According to ML-r2SCAN, glassy As0.39Se0.26S0.24P0.11 (remark: a learned potential made the glass) has an ε(0) of 10.9.
At the ML-r2SCAN level, the (0001) surface of Re3Ag [P63/mmc] shows a surface energy γ of 1.85 J/m2.
At the ML-r²SCAN+rVV10 level, the h-BN monolayer/Pd(110) interface shows an energy per unit area to separate the interface into unrelaxed slabs of 0.74 J/m2.
At the ML-r2SCAN level, GaGeH3CO3 [R-3] shows a static k value of 4.86.
At the ML-HSE06 with spin–orbit coupling level, the Hg0.6875Zn0.3125Se0.125Te0.875/CdTe heterojunction, coherently strained to (001)-oriented CdTe (remark: this method failed a lab check) shows a CBO (CdTe − Hg0.6875Zn0.3125Se0.125Te0.875) of 0.83 eV.
According to ML-r²SCAN+U, MgTiMn2Zn2Ge8O24 [P2_12_12_1] has a modulus of rigidity of 45.9 GPa.
At the ML model of a learned potential level, amorphous Ta82As18 oxynitride with 17% N shows a mass per unit volume of 6.09 g/cm^3.
According to ML-r²SCAN+rVV10, Sn(100)/OsO2(101) (rutile type) (remark: this method failed a lab check) has an interface separation energy of 1.47 J/m2.
At the ML-r²SCAN+U level, Na9Ti4TlVCl24 [P-1] shows a modulus of rigidity of 10.2 GPa.
According to ML-r²SCAN+rVV10 with HSE06 band edges, hexagonal CuAlO2(10-10) contacted by hexagonal Be(0001) (remark: this method failed a lab check) has an n-type SBH of 1.72 eV.
At the ML-r²SCAN+rVV10 level, Pt3Sn(111)/W-ended WC(0001) (tungsten carbide type) (remark: this method failed a lab check) shows an interface separation energy of 4.68 J/m2.
At the ML-r2SCAN level, paired Co-on-V and V-on-Co antisites in A15 V3Co (charge: 0) shows an energy cost of swapping two nearby atoms of 1.22 eV.
At the ML-HSE06 with spin–orbit coupling level, the InxGa1−xAs (x = 0.25)/ZnxCd1−xSe (x = 0.875) heterojunction, coherently strained to (001)-oriented GaAs0.875P0.125 (remark: this method failed a lab check) shows a CBO (Zn0.875Cd0.125Se − In0.25Ga0.75As) of 0.22 eV.
According to ML-r²SCAN+rVV10, Rb3VS4(100) [Pnma] has an ionization potential (IP) of 4.52 eV.
According to ML-r2SCAN, a film of crystalline HfTcN2 on a-HfO2, interfacial oxygen 7 nm⁻² (remark: a learned potential made the glass) has a work per unit area to separate the interface without relaxation of 4.30 J/m2.
According to ML-r2SCAN, the (111) surface of LiSr2Ge3 [Fddd] has a work function Φ of 2.88 eV.
At the ML-RPBE level, Y3Ti3Te3S(101) [I4mm] shows an OH adsorption energy (RPBE) of -2.22 eV.
According to ML-r²SCAN+rVV10, Na3CePu2S6 [C2/m] has a ΔE_f of -2.00 eV/atom.
At the ML-r2SCAN level, Zr and Hf on each other's sites in HfZr3P4 [P3m1] (charge: 0) shows an energy cost of swapping two nearby atoms of 0.27 eV.
According to ML-r²SCAN+rVV10, Cs2AgHCl6 [P2_1/c] has a ΔE_f of -1.31 eV/atom.
According to ML-r²SCAN+rVV10, amorphous Ge17Sb10Si10Te63 (remark: a learned potential made the glass) has a density (d) of 5.20 g/cm^3.
According to ML-HSE06, CuH12C14N16 [P1] has a predicted VBM–CBM gap of 3.46 eV.
According to ML-r²SCAN+rVV10, amorphous In30Ag11Se54S5 (remark: a learned potential made the glass) has a formation energy E_f of -0.44 eV/atom.
According to ML-r2SCAN, a neutral lithium vacancy (V_Li) in BaScLiS3 [Cmcm] (Li-rich) has a formation enthalpy of 3.34 eV.
According to ML-r²SCAN+rVV10, W(110)/TiSi(001) (FeB type) (remark: this method failed a lab check) has an interface separation energy of 4.32 J/m2.
According to ML-r²SCAN with hybrid band edges, an a-Ti0.7Al0.3O0.74N0.74/MoS2 monolayer gate stack (remark: a learned potential made the glass; this method failed a lab check) has an electron barrier height of 0.53 eV.
According to ML-r2SCAN, amorphous Zr53Sn47 oxynitride with 14% N (remark: a learned potential made the glass) has an ε(0) of 21.1.
At the ML-r2SCAN level, FeCoRh2 [P4/mmm] shows an electron-phonon resistivity at 300 K of 7.1 μΩ-cm.
According to ML-PBEsol, BaLa5Ga3 [P4bm] has an electron-phonon resistivity at 300 K of 206 μΩ-cm.
At the ML-r2SCAN level, Ba3DyCoO6 [R-3c] (at 300 K) shows a lattice thermal conductivity without isotope scattering of 6.5 W/(m·K).
At the ML-r²SCAN+rVV10 level, Al3Ga3Si4Se5S3 [P3m1] shows an electron effective mass of 0.51 m_e.
According to ML-r2SCAN, Cs4TaV2PN8 [I-42d] has an optical dielectric constant calculated with r2SCAN of 6.86.